Estimates from a network trained on simulations (not first-principles results)

[ML-r²SCAN] hexagonal ThTe₂ in P6̄2m, hexagonal: bulk modulus = 67 GPa
[ML-HSE06 + spin-orbit coupling] HgCdS (Hg content 56.25%)–Al₀.₉₃₇₅Ga₀.₀₆₂₅As₀.₆₂₅Sb₀.₃₇₅ heterointerface, pseudomorphic on Ge(110) (remark: this method failed a lab check): electron barrier from the first layer into the second = 1.03 eV
[ML-r²SCAN] Sc3RhIn2Al3 in P-62m: shear modulus = 60 GPa
[ML-HSE06] tetragonal BaCoSi in P4/nmm, tetragonal: predicted band gap = 0.00 eV
[ML-PBEsol] monoclinic CoPtGe₂ in P2₁/m, monoclinic: shear modulus = 81 GPa
[ML-r2SCAN+rVV10] orthorhombic CrNi₂Te₂ in Fddd, orthorhombic, neutral Ni monovacancy, Ni-rich chemical potentials: defect formation energy = 0.26 eV
[ML-G0W0 with spin-orbit coupling] tetragonal K₃Rb₅Cu₂Ag₂As₄ in I4/m, tetragonal: predicted band gap = 1.88 eV
[ML-r2SCAN+rVV10] (011)-oriented monoclinic Na₃GaSe₃ surface in P2₁/c, monoclinic, from the bulk band edges: ionization potential = 4.76 eV
[ML-r2SCAN+rVV10] K6Br5F in C2/m: energy of formation = -2.13 eV per atom
[an ML model of a dielectric-dependent hybrid + spin-orbit coupling] β-Al0.75In0.5Ga0.75O3/β-Al1.5In0.5O3 on β-In0.5Ga1.5O3(001) (remark: this method failed a lab check): hole barrier from the first layer into the second = 0.33 eV
[ML-HSE06] orthorhombic ThGe₂O₆ in Pbcn, orthorhombic: static permittivity = 18.0
[ML-r2SCAN+rVV10 with HSE06 band edges] rhombohedral Cd₄TeSe₃ in R3m, rhombohedral, N substituting for Se, growth conditions giving the lowest defect formation energy (remark: further charges may be stable): formation energy with Fermi level in mid gap = 2.76 eV
[ML-r2SCAN+U] (010)-oriented monoclinic GeTiO₄ surface in P2/c, monoclinic: ionization potential = 8.07 eV
[ML-r²SCAN] trigonal ZnGeF₆ in P3̄1c, trigonal, pair of Ge_Zn and Zn_Ge antisite defects, charge: 0: energy to exchange two nearby atoms = 2.60 eV
[ML-r2SCAN with HSE06 band edges] film of HfC on ZnO(0001) (remark: this method failed a lab check): electron barrier = -0.44 eV
[ML-r2SCAN+rVV10 with HSE06 band edges] CuAu(101) in contact with AlF₃(011̄2): electron barrier = 2.21 eV